Compound; Space group; Case; Functional; Remark; Result
S12RhGa5; C2/m, #12; sulfur hopping between interstitial positions, path: the easiest; ML-r2SCAN+rVV10 on a learned potential's paths; -; activation barrier for hopping 0.78 eV
amorphous B0.6Y0.4O1.5 on GaN; -; -; ML-r2SCAN with hybrid band edges; "a learned potential made the glass; this method failed a lab check"; conduction-edge offset (barrier for electrons) 3.03 eV
CaO (001)–Cu (001) interface; -; -; ML-r2SCAN+rVV10 with HSE06 band edges; -; φ_Bn 2.62 eV
La8GaSb5; Cmm2; -; ML-r2SCAN+rVV10; -; intraband plasma frequency 1.67 eV
a-Ni-P-B (33 at.% P and 6 at.% B, balance Ni); -; -; ML-r²SCAN; a learned potential made the glass; mass density 6.68 g/cm^3
Cd4BeS5; I-4, #82; -; ML-r2SCAN+rVV10; -; effective mass of a hole (m*_h) 0.97 m_e
amorphous Si64Al22C14 oxide; -; -; ML-r²SCAN; a learned potential made the glass; static k value 4.25
NNa4Ba2(BO3)F2; R3, #146; -; ML-r2SCAN and r2SCAN+rVV10; -; static ε_r 10.5
Sb2O2(C2O4); C2/m, #12; -; ML-r2SCAN+U and HSE06; -; ε_∞ 3.97
Fm-3m PbS(110) on Fd-3m Ge(110); -; -; ML-r2SCAN+rVV10 with HSE06 band edges; -; valence-band edge of PbS above that of Ge -0.66 eV
Zr4Cd3Si3SnGe; P4/mmm, #123; -; ML-r²SCAN; -; predicted bandgap energy 0.00 eV
melt-quenched amorphous Te-Si-Ge-O (cation ratio Te:Si:Ge = 59:27:14); -; -; ML-r2SCAN with HSE06's shift; "a learned potential made the glass; this method failed a lab check"; predicted Tauc gap 3.79 eV